Estimates for ideal, clean interfaces

AgLaOS(102) with a CaMg2Bi2(0001) overlayer; ML-predicted r²SCAN+rVV10; separation work: 1.1 J m-2